Machine-learning estimates, not calculations

compound	method	remark	W_sep [J/m^2]
Ni(111)/rock salt-structured LiF(110) interface	ML-r2SCAN+rVV10	this method failed a lab check: a work of adhesion's change between two substrates	0.6
BaAg₅(11-21) on a HfSi(210) substrate	ML-r2SCAN+rVV10	-	1.8
PtCoO₂(01-12) on a PbO(100) substrate	ML-r2SCAN+rVV10	this method failed a lab check: work of separation	0.6
CaCO₃(0001) on a CdF₂(111) substrate	ML-r2SCAN+rVV10	-	1